Values estimated by a neural network for known or invented materials (not simulated directly):

Compound & Space group & Method & Mean κ$_{lat}$ at 300 K with no phonon–isotope scattering (r2SCAN phonon BTE) [W/(m·K)] \\
\hline
rhombohedral Rb$_2$YSbSe$_2$S$_2$ & #146 & ML-r2SCAN+rVV10 & 1.04 \\